Estimates from a network trained on simulations (not calculations):

* Er5Si3/BeTe (001): ML-r²SCAN specific interfacial energy -0.29 J/m²
* NiAg2Te2Au4 [C2/m]: ML-PBEsol + spin-orbit coupling intrinsic resistivity at 300 K 33.1 uOhm cm
* BiRhO3 [Pnma], (010) surface, from the bulk band edges: ML-r²SCAN ionization potential (IP) 4.44 eV
* Au3SnY2 [Fmmm, orthorhombic]: ML-r²SCAN Drude plasma frequency 3.84 eV
* InxGa1−xAs (x = 0.375)/Al0.625Ga0.375As0.5Sb0.5 heterojunction (substrate: In0.235Ga0.765As(001)): ML-HSE06 + spin-orbit coupling (remark: this method failed a lab check) Ev(In0.375Ga0.625As) - Ev(Al0.625Ga0.375As0.5Sb0.5) -0.21 eV
* AlAsSc2Te3 [P21/m, monoclinic]: ML-r2SCAN+rVV10 bulk modulus B0 41.6 GPa
* KTaO3/LaScO3 heterojunction (substrate: Ca0.5Pb0.5HfO3(001)): an ML model of a dielectric-dependent hybrid + spin-orbit coupling (remark: this method failed a lab check) Ec(LaScO3) - Ec(KTaO3) 2.53 eV
* Sr-terminated SrSnO3 (010)/Pb (111) interface: ML-r2SCAN+rVV10 with HSE06 band edges electron barrier height 0.58 eV
* TiMo6 [R-3m], (21-31) surface: ML-r²SCAN electron work function 3.93 eV
* bismuth tungsten oxide (Bi2WO6) [C2, monoclinic], vacancy-mediated oxygen self-diffusion, ion charge: -2, path: the easiest: ML-HSE06 on a learned potential's paths barrier height for migration 0.49 eV
* film of orthorhombic Pd3Te2 (010) on orthorhombic Sb2Se3 (100): ML-r2SCAN+rVV10 with HSE06 band edges (remark: this method failed a lab check) electron barrier height 0.52 eV
* CaF18La3Mn2 [I41/amd, tetragonal]: ML-r2SCAN+U estimated band gap Eg 1.39 eV
* Ca3I10Na4 [I4/mmm, tetragonal]: ML-r2SCAN+rVV10 estimated band gap Eg 4.24 eV
* rhombohedral Th3N4 (0001) on perovskite CaSnO3 (010): ML-r2SCAN+rVV10 with HSE06 band edges Ev(Th3N4) - Ev(CaSnO3) 2.65 eV
* BaNiGe [P4/nmm]: ML-r²SCAN (remark: without LO-TO splitting) maximum zone-center phonon frequency (no LO-TO splitting) 240 1/cm
* Al2C3Li3Sc [Imm2, orthorhombic], (100) surface, from the bulk band edges: ML-HSE ionization potential (IP) 3.54 eV
* Pd8ReSe15 [P1, triclinic], (010) surface: ML-r2SCAN+rVV10 surface formation energy 0.48 J/m²
* GaP/AlxGa1−xSb (x = 0.5625) heterojunction (substrate: Si0.75Ge0.25(110)): ML-HSE06 + spin-orbit coupling (remark: this method failed a lab check) Ec(Al0.5625Ga0.4375Sb) - Ec(GaP) -0.48 eV
* Ba3O7Zr2 [I4/mmm, tetragonal], zirconium antisite on the barium site, defect formation energy minimized over growth conditions: ML-r2SCAN with HSE06 band edges (remark: further charges may be stable) defect formation energy at mid-gap -0.55 eV
* Nd4Re2O11 [P42/n]: ML-r²SCAN ε∞ 5.63
* O3RaZr [Pnma, orthorhombic], (100) surface, from the bulk band edges: ML-r²SCAN ionization potential (IP) 6.02 eV
* Al4BaLa4O15Ti [Cmmm, orthorhombic]: ML-r²SCAN ε∞ 4.60
* non-crystalline Si24.7Al14.5O40.1N20.7: ML-r²SCAN (remark: a learned potential made the glass) estimated energy gap including band tails 3.64 eV
* PbZrxHf1−xO3 (x = 0.5)/NaTaxNb1−xO3 (x = 0.25) heterojunction (substrate: GdScO3(001)): an ML model of a dielectric-dependent hybrid + spin-orbit coupling (remark: this method failed a lab check) Ev(PbZr0.5Hf0.5O3) - Ev(NaTa0.25Nb0.75O3) 0.83 eV
* Lu2O7V2 [Fd-3m, cubic], neutral oxygen vacancy, O-rich conditions: ML-r2SCAN+U formation energy 3.15 eV
* Ag4FrRbS8Sb2 [C2/c, monoclinic]: ML-QSGW estimated band gap Eg 2.80 eV
* Mo5Zr22 [Fdd2], Zr and Mo on each other's sites, charge: 0: ML-r²SCAN antisite pair formation energy (nearby sites) 0.35 eV
* amorphous Sc0.9Nb0.1O1.6 deposited on 4H-SiC: ML-r2SCAN with hybrid band edges (remark: a learned potential made the glass; this method failed a lab check) ΔEc (Sc0.9Nb0.1O1.6 relative to 4H-SiC) 0.26 eV
* Fe16H2N3Ni4 [P4/mbm, tetragonal]: ML-GGA-PBEsol formation energy from the elements -0.05 eV per atom
* non-crystalline yttrium-gallium-tellurium (17 at.% Y, 13 at.% Ga and 70 at.% Te): ML-r2SCAN+D3 (remark: a learned potential made the glass) E_form -0.39 eV per atom
* AgCeCl5 [C2/c, monoclinic]: ML-r²SCAN hole eff. mass 4.4 m₀
* Cu3Se2 on Si(111), with segregated C: ML-r2SCAN with HSE06 band edges (remark: this method failed a lab check) electron barrier height 0.51 eV